Estimates for ideal, clean interfaces

When the HfPdSn(100) (F$\bar{4}$3m)/ZnSnSb$_2$(100) (I$\bar{4}$2d) interface is calculated with ML-r2SCAN+rVV10, the interfacial work of separation is 1.6 J/m2.
We ran ML-r2SCAN+rVV10 on the Nd$_2$O$_2$S(0001) (P$\bar{3}$m1)/RbTmO$_2$(10$\bar{1}$4) (R$\bar{3}$m) interface and found that its interfacial work of separation is 1 J/m2.
When the Hf$_3$Ge(100) (P4$_2$/n)/K$_3$OI(110) (Pm$\bar{3}$m) interface is calculated with ML-r2SCAN+rVV10 (remark: this method failed a lab check: work of separation), the interfacial work of separation is 0.9 J/m2.
When the Sr$_2$ZnN$_2$(110) (I4/mmm)/Ag$_2$ZnSiS$_4$(010) (Pc) interface is calculated with ML-r2SCAN+rVV10, the interfacial work of separation is 0.8 J/m2.